Estimates from a network trained on simulations for known or invented materials (not first-principles results):

Calculations on Ca₃AlCNCl₂ [Pnma, #62] with ML-DFT (r2SCAN) yield an ε(0) of 12. With ML-r2SCAN+U and HSE06, we obtain for MnNbAlCoO₆ [P1̄, #2] an ε(0) of 17. Calculations on K₂LiBi [Cmcm, #63] with ML-r2SCAN+rVV10 yield an ε(0) of 12. Calculations on NiScCoO4 [Imma] with ML-r2SCAN+U and HSE06 yield an ε(0) of 11. Calculations on Ce₃Pd₂O₈ [P1, #1] with ML-DFT (r2SCAN) yield an ε(0) of 25. Calculations on Na₅CoO₂S [P4/mmm, #123] with ML-DFT (r2SCAN) yield an ε(0) of 10. Calculations on Ba3In2Ge3O12 [Ia-3d] with ML-r2SCANh yield an ε(0) of 10. Calculations on CuInAl₄S₈ [R3m, #160] with ML-HSE06+D3 yield an ε(0) of 11. Calculations on K₅Y₄Si₄O₁₆F [I4̄, #82] with ML-DFT (r2SCAN) yield an ε(0) of 10. Calculations on Co₂FeF₈ [Fmm2, #42] with ML-r2SCAN+U yield an ε(0) of 9. Calculations on La₁₇Bi₆GaO₃₆ [P1, #1] with ML-DFT (r2SCAN) yield an ε(0) of 19. With ML-r2SCAN+U and HSE06, we obtain for Hf₁₁VO₂₄ [P1, #1] an ε(0) of 19. Calculations on AgGaTeS [Cc] with ML-r2SCAN and r2SCAN+rVV10 yield an ε(0) of 11. Calculations on Cd₄TeSe₃ [R3m, #160] with ML-r2SCAN and r2SCAN+rVV10 yield an ε(0) of 10. Calculations on orthorhombic perovskite CaRuO₃ with ML-DFT (r2SCAN) yield an ε(0) of 25. With ML-r2SCAN and r2SCAN+rVV10, we obtain for MgGa2TeS3 [P1] an ε(0) of 9.